Properties predicted by machine learning for real and hypothetical materials:

Fm-3m AgBr(110) on Fd-3m Si(111) was studied in ML-r2SCAN+rVV10 with HSE06 band edges, where its ΔE<sub>v</sub> (AgBr relative to Si) equals -1.0 eV.
NiAl4GeO9 (Cc) was studied in ML-HSE, where its predicted VBM–CBM gap equals 4.9 eV.